Wherever a method is named below, the value is a machine-learned estimate of what it would give, not a calculation or measurement. Some random noise has been added.

Our ML-predicted r2SCAN meta-GGA estimate of the interface segregation energy (lowest-energy interface site minus semiconductor bulk site) for substitutional In located at the SiGe (001)/Hf5Ge3 boundary (remark: an idealized interface) is -0.9 eV.
For the segregation energy (best interface site versus semiconductor bulk, negative values favour pile-up) for one C atom in place of a host Si atom at the junction of CuAl and Si (110) (remark: an idealized interface), the ML-predicted r2SCAN meta-GGA value is about -1.2 eV.
For the Zr2Si/Ge (111) heterointerface hosting substitutional Si on the Ge site (remark: an idealized interface), the interface segregation energy (lowest-energy interface site minus semiconductor bulk site) at the ML-predicted r2SCAN meta-GGA level of theory is -0.03 eV.
Based on ML-predicted r2SCAN meta-GGA, the interfacial segregation energy (energy at the preferred interface site, taking the semiconductor interior as zero) for interstitial Nb placed at the a-Zr0.9Al0.1O1.95-on-Si (001) interface (remark: an idealized interface; a learned potential made the glass) is estimated at 0.0 eV.
The ML-predicted r2SCAN meta-GGA result for the solute segregation energy (energy with the dopant at its preferred interface site less that with it in the semiconductor) of interstitial Ag where Pt meets Si (001) (remark: an idealized interface) is about -2.8 eV.
The interfacial segregation energy that ML-predicted r2SCAN meta-GGA assigns to interstitial Zr sitting between the CaGe film and the Si (001) surface (remark: an idealized interface) is -0.79 eV.
System: Al at a site normally held by Si at the plane of contact between Ta5Si3 and Si (111) (remark: an idealized interface); functional: ML-predicted r2SCAN meta-GGA; segregation energy per atom (most stable interface position minus a position inside the semiconductor): about -1.72 eV.
For P substituting for Si at the Si (001) face beneath a layer of a-Y0.8Sr0.2O1.4 (remark: an idealized interface; a learned potential made the glass), we find the ML-predicted r2SCAN meta-GGA segregation energy (energy change on moving the dopant from inside the semiconductor to its most stable interface site) to be -0.4 eV.
With exchange and correlation described by ML-predicted r2SCAN meta-GGA, the segregation energy per atom (most stable interface position minus a position inside the semiconductor) for B substituting for Si at the buried interface of Ti3Cu4 (relaxed from COD 1525233)-covered Si (001) (remark: an idealized interface) is -0.93 eV.
Method: ML-predicted r2SCAN meta-GGA; property: segregation energy per dopant atom; structure: Zr at an interstitial site at the interface of Ge (001) with an overlayer of Sc (remark: an idealized interface); value: -1.5 eV.
